Surrogate-model predictions

ML-estimated r2SCAN+rVV10 gives cobalt monoboride (001) (Pnma) deposited on LuMg(100) (Pm-3m) an interface separation energy of 4.06 J m-2. ML-estimated r2SCAN+rVV10 predicts that diplatinum silicide (112) (I4/mmm) deposited on platinum(100) (Fm-3m) has an interface separation energy of 3.85 J m-2. ML-estimated r2SCAN+rVV10 predicts that rhodium(001) in contact with Ti-terminated Ti2AlC(0001) (211 MAX type) (remark: this method has passed no lab check, and failed one on pairs that react) has a work of interfacial separation per unit area of 6.51 J m-2. ML-estimated r2SCAN+rVV10 gives Nb3Pt(110) (Pm-3n) deposited on molybdenum monocarbide (11-20) (P-6m2) an interface separation energy of 4.8 J m-2. ML-estimated r2SCAN+rVV10 gives P-6m2 NbN(10-11) on Pnma BaCu2Se2(001) (remark: this method failed a lab check: work of separation) an interface separation energy of 2.76 J m-2. ML-estimated r2SCAN+rVV10 gives Fd-3m ZrW2(110) on Im-3m Na(110) an interface separation energy of 1.52 J m-2. ML-estimated r2SCAN+rVV10 gives diplatinum silicide (101) (I4/mmm) deposited on Ba2HfS4(001) (I4/mmm) (remark: this method failed a lab check: work of separation) an interface separation energy of 1.04 J m-2. ML-estimated r2SCAN+rVV10 predicts that tungsten(110) (Im-3m) deposited on lead tetrafluoride (001) (I4/mmm) (remark: this method failed a lab check: work of separation) has an interface separation energy of 4.51 J m-2. ML-estimated r2SCAN+rVV10 predicts that HoTl(110) (Pm-3m) deposited on titanium dioxide (112) (I41/amd) (remark: this method failed a lab check: work of separation) has an interface separation energy of 1.85 J m-2. ML-estimated r2SCAN+rVV10 gives pentavanadium trisilicide (100) (I4/mcm) deposited on beryllium(0001) (P63/mmc) an interface separation energy of 3.7 J m-2. ML-estimated r2SCAN+rVV10 gives palladium monosilicide (111) (Pnma) deposited on tungsten(100) (Im-3m) an interface separation energy of 4.97 J m-2. ML-estimated r2SCAN+rVV10 gives vanadium(110) in contact with dimolybdenum carbide (111) (ζ-Fe2N type) (remark: this method has passed no lab check, and failed one on pairs that react) a work of interfacial separation per unit area of 4.72 J m-2.